Machine-learning estimates, not calculations

estimated r²SCAN+rVV10 predicts that P4/mmm FePt(100) on F-43m AlP(100) (remark: this method failed a lab check: work of separation) has a work of separation of 2.5 J/m².
estimated r²SCAN+rVV10 predicts that C15 LuIr₂(100) on tetragonal Cu₂WS₄(001) (remark: this method failed a lab check: work of separation) has a work of separation of 1.9 J/m².
estimated r²SCAN+rVV10 predicts that Pm-3m Cu3Au(100) on P21/m ZrSe3(001) (remark: this method failed a lab check: work of separation) has a work of separation of 1.5 J/m².
estimated r²SCAN+rVV10 predicts that rhombohedral CdCl₂(0001) on tetragonal ZnF₂(110) has a work of separation of 0.2 J/m².
estimated r²SCAN+rVV10 gives Be(0001) deposited on olivine-type BeAl₂O₄(100) (remark: this method failed a lab check: a work of adhesion's change between two substrates) a work of separation of 1.8 J/m².
estimated r²SCAN+rVV10 predicts that cubic Ge(100) on rhombohedral CuInO₂(112̄0) has a work of separation of 1.3 J/m².
estimated r²SCAN+rVV10 predicts that Sn(100) on C(001) (diamond structure) (remark: this method failed its lab check) has a work of separation of 1.9 J/m².
estimated r²SCAN+rVV10 predicts that Nb(110) on TaN-ended Ta2N(11−21) (ε-Fe2N structure) (remark: this method has passed no lab check, and failed one on pairs that react) has a work of separation of 4.2 J/m².
estimated r²SCAN+rVV10 gives P6/mmm CoSn(10-10) on Cmcm ZrSi(010) a work of separation of 3 J/m².
estimated r²SCAN+rVV10 gives orthorhombic V₂C(110) on tetragonal LaCuOSe(100) (remark: this method failed a lab check: work of separation) a work of separation of 2.4 J/m².
estimated r²SCAN+rVV10 predicts that orthorhombic GeS(100) on rhombohedral GeTe(112̄0) has a work of separation of 0.4 J/m².
estimated r²SCAN+rVV10 predicts that orthorhombic ScGe(111) on tetragonal MnIr(110) has a work of separation of 3.5 J/m².
estimated r²SCAN+rVV10 predicts that half-Heusler ThNiSn(110) on orthorhombic Ca₃GeO(121) has a work of separation of 1.7 J/m².
estimated r²SCAN+rVV10 predicts that tetragonal AgIn₅Se₈(001) on cubic CrN(100) has a work of separation of 0.8 J/m².
estimated r²SCAN+rVV10 gives tetragonal ZrS(001) on bcc Mo(110) a work of separation of 2.6 J/m².
estimated r²SCAN+rVV10 gives tetragonal SrCu₂O₂(100) on tetragonal Bi₂O₂Se(112) a work of separation of 1 J/m².
estimated r²SCAN+rVV10 gives monoclinic NbSe₃(001) on monoclinic Ta₂Se₃(101̄) a work of separation of 0.7 J/m².
estimated r²SCAN+rVV10 gives cubic HoTl(110) on CsCl-type HoHg(100) a work of separation of 2.2 J/m².
estimated r²SCAN+rVV10 gives fcc Pd(110) on tetragonal ZnF₂(101) (remark: this method failed a lab check: work of separation) a work of separation of 0.9 J/m².
estimated r²SCAN+rVV10 gives β-W(100) on orthorhombic SrCaSn(100) (remark: this method failed a lab check: work of separation) a work of separation of 2.3 J/m².
estimated r²SCAN+rVV10 predicts that I41/amd MoB(001) on P63/mmc Cd(0001) has a work of separation of 1.7 J/m².
estimated r²SCAN+rVV10 gives hexagonal Hf(101̄0) on monoclinic MoO₂(010) a work of separation of 4.3 J/m².
estimated r²SCAN+rVV10 gives Ni(111) deposited on FeB-type TiSi(110) (remark: this method has passed no lab check, and failed one on pairs that react) a work of separation of 3.9 J/m².
estimated r²SCAN+rVV10 predicts that cubic FeCo(110) on antiperovskite Ti₃AlC(100) has a work of separation of 4.3 J/m².